According to ML-r2SCAN, Y3Pu3Pt2 in No. 38 has a direction-averaged coefficient of linear thermal expansion (CLTE) at 300 K of 11.4 10⁻⁶/K.